Machine-learned estimates follow: all values approximate what the named method would give, and none is a calculation or measurement. Some random noise has been added.

The value we adopt for the ML-estimated r2SCAN segregation energy (final minus initial energy as the dopant leaves the semiconductor interior for the best interface site) of an extra Zn atom between lattice sites at the junction of TiGa3 and Si(001) (remark: an idealized interface) is -1.3 eV.
System: P at a site normally held by Ca in the first coordination shell of Na at an interstitial site in CaF2 (Fm-3m); functional: ML-estimated HSE06; pair binding energy (energy of the isolated neutral defects minus that of the neutral pair): 1.9 eV.
With the ML-estimated HSE06 functional, the neutral binding energy (referenced to the two isolated neutral defects, positive if pairing is favoured) for the first-neighbour pair formed by an interstitial Ag atom and vanadium substituting for Ge in SiGe works out to 1.7 eV.
Our ML-estimated HSE06 estimate of the neutral-interstitial binding energy for a dopant-vacancy complex of composition Zn3V in Si with F at an interstitial site attached is 3.19 eV.
When the Nb interstitial at the amorphous Ta0.8Zr0.2O2.4/SiGe3(001) interface (remark: an idealized interface; a learned potential made the glass) is treated with ML-estimated r2SCAN, the segregation energy (energy change on moving the dopant from inside the semiconductor to its most stable interface site) is about -4.4 eV.
Evaluating the trap binding energy (last interstitial only, all species neutral, positive if trapped) for the complex formed when the S interstitial joins a vacancy with four N on neighbouring lattice sites in Si with ML-estimated HSE06 gives about 1.59 eV.
The segregation energy per dopant atom obtained with ML-estimated r2SCAN for substitutional Al on the Si site where Pt meets Si(001) (remark: an idealized interface) is -1.83 eV.
For the Cr(110)/NbN(110) (rock salt structure) interface after the addition of B at 4.2 atoms per nm² (remark: not checked against measurements), the ML-estimated r2SCAN work of separation after relaxation is 4.4 J/m2.
For a system consisting of Se substituting for O and the C_Si substitutional defect in adjacent positions in the α-quartz SiO2 lattice, the ML-estimated HSE06 neutral binding energy (referenced to the two isolated neutral defects, positive if pairing is favoured) is about 1.8 eV.
Estimated minimum segregation energy (interface minus semiconductor interior, at the most favourable site) for a single Be atom replacing Si at the interface between Nb3Ge and SiGe(110) (remark: an idealized interface) (ML-estimated r2SCAN): -1.5 eV.
Evaluating the defect binding energy (pair and separate parts all uncharged, positive means bound) for SiGe, ordered as zinc blende (the real alloy is random) containing Se on the Si sublattice and the S-on-Ge substitution as nearest neighbours with ML-estimated HSE06 gives 2.1 eV.
Going by ML-estimated r2SCAN, the segregation energy (final minus initial energy as the dopant leaves the semiconductor interior for the best interface site) for a single Be atom replacing Si in the interfacial region of NbSi2/SiGe(110) (remark: an idealized interface) should be -1.3 eV.
